Machine-learning estimates, not calculations

ML-r²SCAN+rVV10 run on orthorhombic scandium digermanide (010) on a tetragonal Mn2Au(001) substrate finished: ideal work of separation = 2.9 J/m²
ML-r²SCAN+rVV10 run on hexagonal YCu5(11-21) on a hexagonal nickel antimonide (10-10) substrate finished: ideal work of separation = 2.01 J/m²
ML-r²SCAN+rVV10 run on CuZn(110) on B-ended Mo2B(001) (CuAl2 structure) (remark: this method has passed no lab check, and failed one on pairs that react) finished: ideal work of separation = 3.16 J/m²
ML-r²SCAN+rVV10 run on R-3m As(0001) on Pnnm CuSe2(010) finished: ideal work of separation = 0.34 J/m²
ML-r²SCAN+rVV10 run on cubic silver(110) on a monoclinic HZO(001) [ferroelectric hafnia (100)] substrate (remark: this method failed a lab check: work of separation) finished: ideal work of separation = 0.83 J/m²
ML-r²SCAN+rVV10 run on cubic thorium(111) on a rhombohedral AgScO2(11-20) substrate (remark: this method failed a lab check: work of separation) finished: ideal work of separation = 3.1 J/m²
ML-r²SCAN+rVV10 run on cubic potassium(100) on a rhombohedral barium hexafluorotitanate (10-10) substrate (remark: this method failed a lab check: work of separation) finished: ideal work of separation = 0.81 J/m²
ML-r²SCAN+rVV10 run on hexagonal LaZn5(10-10) on an orthorhombic AlGaN2(100) [wurtzite (11-20)] substrate (remark: this method failed a lab check: work of separation) finished: ideal work of separation = 2 J/m²